Compound	Symmetry	Method	Estimated E_g [eV]
RbTlGeSiSe₄	C2/c, monoclinic	ML-HSE	2.26